Surrogate-model predictions (not calculations)

PdSe2O5 in C2/c, Cl on O's site | ML-DD-RSH-CAM (remark: further charges may be stable) | (1+/0) level relative to the valence band maximum: 2.95 eV
NiCd2O3 in R-3m, Ni on Cd's site | ML-HSE06 (remark: further charges may be stable) | (1+/0) level relative to the valence band maximum: 0.58 eV
BaIn2O4 in P21/m, Sn on In's site | ML-HSE06 (remark: further charges may be stable) | (1+/0) level relative to the valence band maximum: 3.75 eV
Al35VN36 in P3m1, #156, N interstitial | ML-r²SCAN with HSE06 band edges (remark: further charges may be stable) | (1+/0) level relative to the valence band maximum: 1.27 eV
Be2Si2N3P in C2, #5, missing N atom | ML-r²SCAN with HSE06 band edges (remark: further charges may be stable) | (1+/0) level relative to the valence band maximum: 2.98 eV
YTeCl in P2_1/m, #11, antisite Cl on the Te sublattice | ML-HSE06 (remark: further charges may be stable) | (1+/0) level relative to the valence band maximum: 1.91 eV
BaMo3O10 in P21/c, Cr on Mo's site | ML-HSE06 (remark: further charges may be stable) | (1+/0) level relative to the valence band maximum: 1.25 eV
C4H9N7 in C2/c, #15, missing N atom | ML-r²SCAN with HSE06 band edges (remark: further charges may be stable) | (1+/0) level relative to the valence band maximum: 2.02 eV
Cu2Ga2Te3S in C2, #5, Li on the Cu site | ML-r²SCAN+rVV10 with HSE06 band edges (remark: further charges may be stable) | (1+/0) level relative to the valence band maximum: 0.01 eV
Ca2B8O15 in P-1, #2, Cl on the O site | ML-r²SCAN with HSE06 band edges (remark: further charges may be stable) | (1+/0) level relative to the valence band maximum: 2.75 eV
ZnBeSi2N4 in I-4, #82, Pm on the Zn site | ML-HSE06 (remark: further charges may be stable; 4f levels left out) | (1+/0) level relative to the valence band maximum: 4.58 eV
KBiF4 in Pnma, #62, missing K atom | ML-HSE06 (remark: further charges may be stable) | (1+/0) level relative to the valence band maximum: 0.52 eV
C15H22O2 in C2, #5, Pd on the C site | ML-r²SCAN with HSE06 band edges (remark: further charges may be stable) | (1+/0) level relative to the valence band maximum: 1.00 eV
C11H9BrN4S in Pc, C vacancy | ML-HSE06 (remark: further charges may be stable) | (1+/0) level relative to the valence band maximum: 0.01 eV
NiO2 (nickel(IV) oxide) in P-3m1, #164, H interstitial | ML-HSE06 (remark: further charges may be stable) | (1+/0) level relative to the valence band maximum: 1.47 eV
CaCu2O4 in I4_1/a, #88, H interstitial | ML-HSE06 (remark: further charges may be stable) | (1+/0) level relative to the valence band maximum: 1.68 eV